Within ML-DFT (r2SCAN), the (010) face of OsGe2Se2 (P21/c) is found to have an E_vac − E_VBM of 5.0 eV.

Within ML-DFT (r2SCAN), LaAs3O6 (C2/m) (temperature: 300) is found to have a κ_L (avg., isotopically pure, 300 K, r2SCAN-BTE) of 2.6 W/m-K.

Within ML-r2SCAN+rVV10 with HSE06 band edges, P4/mmm CoPt(100) on Cmce FeSi2(201) (remark: this method failed a lab check) is found to have a barrier height Φ_Bn of 1.1 eV.

Be9Nb2Ag2N10 (Pn-3m) was studied in ML-TASK, where its predicted band gap equals 1.9 eV.